Crystal & Space group & Method & Formation energy [eV/atom] \\
\hline
Mg4Ag2In & Pmma & ML-r²SCAN & -0.14 \\
SrScMnAlO₆ & F-43m, No. 216 & ML-r2SCAN+rVV10 & -3.08 \\